Q: What does ML-r2SCAN give for SrCu2O3 (space group Cmmm)?
A: The direction-averaged coefficient of linear thermal expansion (CLTE) at 300 K is 12 ×10⁻⁶ K⁻¹.

Task: estimate the ML-r2SCAN+rVV10 result for SSe3W2 (space group No. 111).
Answer: direction-averaged coefficient of linear thermal expansion (CLTE) at 300 K 7 ×10⁻⁶ K⁻¹

Q: What does ML-r2SCAN+rVV10, quasi-harmonic to first order give for Zr2Ge (space group I4/mcm)?
A: The α_V/3 at 300 K (r2SCAN) is 8 ×10⁻⁶ K⁻¹.

Task: estimate the ML-r2SCAN result for Ca15N17NaSbU3 (space group No. 12).
Answer: direction-averaged coefficient of linear thermal expansion (CLTE) at 300 K 11 ×10⁻⁶ K⁻¹

Task: estimate the ML-r2SCAN, quasi-harmonic to first order result for Co3Ga (space group No. 225).
Answer: α_V/3 at 300 K (r2SCAN) 12 ×10⁻⁶ K⁻¹

Q: What does ML-r2SCAN, quasi-harmonic to first order give for BiMg4Ni (space group No. 15)?
A: The α_V/3 at 300 K (r2SCAN) is 20 ×10⁻⁶ K⁻¹.

Q: What does ML-r2SCAN+rVV10, quasi-harmonic to first order give for As3P9Sb4Zr12 (space group No. 198)?
A: The α_V/3 at 300 K (r2SCAN) is 9 ×10⁻⁶ K⁻¹.

Task: estimate the ML-r2SCAN, quasi-harmonic to first order result for Ba2O6SbSc (space group No. 14).
Answer: α_V/3 at 300 K (r2SCAN) 9 ×10⁻⁶ K⁻¹

Task: estimate the ML-r2SCAN, quasi-harmonic to first order result for CClZr2 (space group No. 194).
Answer: α_V/3 at 300 K (r2SCAN) 9 ×10⁻⁶ K⁻¹

Q: What does ML-r2SCAN give for Lu6IrO12 (space group R-3)?
A: The direction-averaged coefficient of linear thermal expansion (CLTE) at 300 K is 8 ×10⁻⁶ K⁻¹.

Task: estimate the ML-r2SCAN, quasi-harmonic to first order result for La2O3 (space group No. 206).
Answer: α_V/3 at 300 K (r2SCAN) 7 ×10⁻⁶ K⁻¹

Q: What does ML-r2SCAN, quasi-harmonic to first order give for CrCs2O4 (space group No. 12)?
A: The α_V/3 at 300 K (r2SCAN) is 25 ×10⁻⁶ K⁻¹.

Q: What does ML-r2SCAN, quasi-harmonic to first order give for Fe7Pt6 (space group No. 166)?
A: The α_V/3 at 300 K (r2SCAN) is 11 ×10⁻⁶ K⁻¹.

Q: What does ML-r2SCAN give for GaNSc3 (space group No. 221)?
A: The direction-averaged coefficient of linear thermal expansion (CLTE) at 300 K is 9 ×10⁻⁶ K⁻¹.

Q: What does ML-r2SCAN give for MgMoAs2 (space group P63/mmc)?
A: The direction-averaged coefficient of linear thermal expansion (CLTE) at 300 K is 9 ×10⁻⁶ K⁻¹.

Q: What does ML-r2SCAN, quasi-harmonic to first order give for KP3 (space group No. 140)?
A: The α_V/3 at 300 K (r2SCAN) is 33 ×10⁻⁶ K⁻¹.

Task: estimate the ML-r2SCAN, quasi-harmonic to first order result for O11Pr2Rb3Ru2V (space group No. 42).
Answer: α_V/3 at 300 K (r2SCAN) 11 ×10⁻⁶ K⁻¹

Q: What does ML-r2SCAN, quasi-harmonic to first order give for SScSnTe2Tl (space group No. 198)?
A: The α_V/3 at 300 K (r2SCAN) is 20 ×10⁻⁶ K⁻¹.

Q: What does ML-r2SCAN, quasi-harmonic to first order give for LiN5Zr4 (space group No. 87)?
A: The α_V/3 at 300 K (r2SCAN) is 8 ×10⁻⁶ K⁻¹.

Task: estimate the ML-r2SCAN, quasi-harmonic to first order result for AgSr2Zn (space group No. 123).
Answer: α_V/3 at 300 K (r2SCAN) 21 ×10⁻⁶ K⁻¹

Task: estimate the ML-r2SCAN result for Co3Ge2PtSi2 (space group No. 11).
Answer: direction-averaged coefficient of linear thermal expansion (CLTE) at 300 K 10 ×10⁻⁶ K⁻¹

Task: estimate the ML-r2SCAN result for C3Ta2Y2 (space group No. 12).
Answer: direction-averaged coefficient of linear thermal expansion (CLTE) at 300 K 6 ×10⁻⁶ K⁻¹

Q: What does ML-r2SCAN+rVV10 give for AuLu2S4Sb (space group No. 44)?
A: The direction-averaged coefficient of linear thermal expansion (CLTE) at 300 K is 8 ×10⁻⁶ K⁻¹.

Task: estimate the ML-r2SCAN result for Cu5Ge2Zn (space group No. 193).
Answer: direction-averaged coefficient of linear thermal expansion (CLTE) at 300 K 21 ×10⁻⁶ K⁻¹